Output of a DFT surrogate for materials that may not exist:

According to ML-r2SCAN+rVV10 with HSE06 band edges, the Y$_{Cd}$ defect in CdInSbTe (space group R3m, rhombohedral) (remark: further charges may be stable) has a (+/0) defect level above the top of the valence band of 0.81 eV.
At the ML-r²SCAN level, amorphous Sc47Si33Ta20 oxynitride with 39% N (remark: a learned potential made the glass) shows an energy of formation of -2.45 eV per atom.
At the ML-HSE level, the (10$\bar{1}$2) surface of LaSc(VO$_{4}$)$_{2}$ (space group P$\bar{3}$m1, trigonal) (from the bulk band edges) shows a valence band maximum below the vacuum level of 8.43 eV.
According to ML-r2SCAN with HSE06 band edges, Si on Ga's site in Sr3Ga2P4 (space group C2/c) (remark: further charges may be stable) has a (+/0) defect level above the top of the valence band of 1.64 eV.
According to ML-r²SCAN, Rb$_{6}$Rh$_{2}$Cl$_{3}$F$_{9}$ (space group Fm$\bar{3}$m, cubic) has an effective mass of electrons of 3.2 m_0.
At the ML-r²SCAN level, the (110) surface of SrMoO$_{4}$ (space group I4$_{1}$/amd, tetragonal) (from the bulk band edges) shows a valence band maximum below the vacuum level of 8.04 eV.
At the ML-r2SCAN+U level, Cr$_{2}$SnSeO$_{8}$ (space group Cmmm, orthorhombic) shows an effective mass of electrons of 0.67 m_0.
According to ML-r²SCAN, the Zn_Ir + Ir_Zn antisite pair in Ir$_{3}$Zn (space group Fm$\bar{3}$m, cubic) (charge: 0) has an energy cost of swapping two nearby atoms of 0.16 eV.
According to ML-r²SCAN, Y$_{3}$PdAl$_{2}$ (space group P4/mmm, tetragonal) has a bulk modulus of 74 GPa.
According to ML-r²SCAN, Li$_{5}$PtZn (space group R3m, rhombohedral) has an estimated band gap of 0.00 eV.
According to ML-HSE06 + SOC, Si$_{0.8125}$Ge$_{0.1875}$/Si$_{0.0625}$Ge$_{0.9375}$ on a (001) Si$_{0.78125}$Ge$_{0.21875}$ substrate (remark: this method failed a lab check) has a conduction band offset (Si$_{0.0625}$Ge$_{0.9375}$ relative to Si$_{0.8125}$Ge$_{0.1875}$) of 0.35 eV.
At the ML-r2SCAN+rVV10 level, a neutral Cl vacancy in TlNbOCl4 (space group C2) (Cl-rich) shows an E$_{f}$ of 2.61 eV.